ML estimates for materials that may not exist:

1. F<sub>2</sub>O<sub>3</sub>SeSr<sub>2</sub> (Pnma): ML-HSE electronic polarizability 10.6 Å³ per formula unit
2. AsGaTeZn (R3m): ML-r2SCAN and r2SCAN+rVV10 electronic polarizability 18.6 Å³ per formula unit
3. Ag<sub>2</sub>Se<sub>3</sub>SiTeZn (Cm): ML-r2SCAN and r2SCAN+rVV10 electronic polarizability 33.0 Å³ per formula unit
4. Cd<sub>3</sub>Se<sub>8</sub>Zr (P-6m2): ML-PBEsol+U electronic polarizability 53.8 Å³ per formula unit
5. BaCaH2 (P-6m2): ML-r2SCAN and r2SCAN+rVV10 electronic polarizability 12.7 Å³ per formula unit
6. As<sub>2</sub>BaSc (P2<sub>1</sub>2<sub>1</sub>2): ML-r2SCAN and r2SCAN+rVV10 electronic polarizability 21.1 Å³ per formula unit
7. BaGe<sub>2</sub>O<sub>9</sub>PbSrTi (P2): ML-HSE electronic polarizability 25.4 Å³ per formula unit
8. CdZn3S4 (Pmn21): ML-HSE electronic polarizability 22.7 Å³ per formula unit
9. Ca<sub>4</sub>Ge<sub>4</sub>K<sub>2</sub>Mn<sub>2</sub>O<sub>15</sub> (Imm2): ML-r2SCAN+U and HSE06 electronic polarizability 36.8 Å³ per formula unit
10. B<sub>2</sub>O<sub>12</sub>Rb<sub>3</sub>Ta<sub>3</sub> (P-62m): ML-r²SCAN electronic polarizability 31.5 Å³ per formula unit
11. Ba<sub>2</sub>Be<sub>3</sub>CaS<sub>6</sub> (P6<sub>3</sub>/mmc): ML-r2SCAN and r2SCAN+rVV10 electronic polarizability 34.0 Å³ per formula unit
12. N<sub>2</sub>Sr<sub>3</sub> (P4/m): ML-HSE electronic polarizability 16.3 Å³ per formula unit
13. LiO<sub>8</sub>Rh<sub>4</sub>Y (P2<sub>1</sub>/m): ML-HSE electronic polarizability 24.1 Å³ per formula unit
14. FGaKO<sub>4</sub>P (Pna2<sub>1</sub>): ML-HSE electronic polarizability 8.0 Å³ per formula unit
15. Ag<sub>2</sub>Gd<sub>2</sub>O<sub>2</sub>STe (P4mm): ML-r²SCAN electronic polarizability 23.9 Å³ per formula unit
16. Cs4B9S9 (P-1): ML-r²SCAN electronic polarizability 59.6 Å³ per formula unit
17. Al<sub>3</sub>BN<sub>4</sub> (Cm): ML-HSE electronic polarizability 9.6 Å³ per formula unit
18. Cu<sub>3</sub>O<sub>8</sub>V<sub>2</sub> (P2<sub>1</sub>/c): ML-PBEsol+U electronic polarizability 22.2 Å³ per formula unit
19. BaBi<sub>6</sub>O<sub>20</sub>P<sub>4</sub> (P-1): ML-HSE electronic polarizability 52.5 Å³ per formula unit
20. SnTiO4 (I41md): ML-r²SCAN electronic polarizability 9.7 Å³ per formula unit
21. BiCrO<sub>9</sub>Se<sub>3</sub> (P2<sub>1</sub>2<sub>1</sub>2<sub>1</sub>): ML-HSE electronic polarizability 24.0 Å³ per formula unit
22. MgZnTi2O6 (R3): ML-HSE electronic polarizability 12.9 Å³ per formula unit
23. C<sub>9</sub>H<sub>3</sub>Cl<sub>3</sub>N<sub>4</sub>O<sub>5</sub> (P2<sub>1</sub>): ML-r²SCAN electronic polarizability 25.6 Å³ per formula unit
24. CaNiO<sub>3</sub>Ra (C2/m): ML-HSE electronic polarizability 11.2 Å³ per formula unit
25. AuCl<sub>6</sub>I<sub>3</sub>NaRb<sub>3</sub>Ti (Fm-3m): ML-r2SCAN+U+rVV10 and HSE06 electronic polarizability 49.8 Å³ per formula unit
26. alpha-Eu<sub>2</sub>GeS<sub>4</sub>: ML-HSE electronic polarizability 24.0 Å³ per formula unit
27. Ba2GdYLu2O8 (P-1): ML-r²SCAN electronic polarizability 26.6 Å³ per formula unit
28. Ca<sub>2</sub>Hf<sub>3</sub>S<sub>8</sub> (C2/m): ML-HSE electronic polarizability 46.8 Å³ per formula unit
29. FHMgO (Pnma): ML-HSE electronic polarizability 2.50 Å³ per formula unit
30. Al<sub>7</sub>InN<sub>8</sub> (Cm): ML-r²SCAN electronic polarizability 22.0 Å³ per formula unit
31. Sc2BeCr2CdS8 (Pbcm): ML-r2SCAN and PBEsol+U electronic polarizability 43.0 Å³ per formula unit
32. Sr10Ca2Eu3Mn5Te12Se8 (Cm): ML-HSE electronic polarizability 85 Å³ per formula unit